Calculated results with some random noise added

approximate HSE06 run on monoclinic HfO2 (P21/c), nearest-neighbor pair of a Sn_Hf substitution and a La_Hf substitution finished: charge-neutral pair binding energy = 0.32 eV
approximate HSE06 run on wurtzite GaN (P63mc), substitutional S on the N sublattice next to Zn in place of one Ga atom finished: binding energy with the Fermi level at the conduction band's bottom = 1.24 eV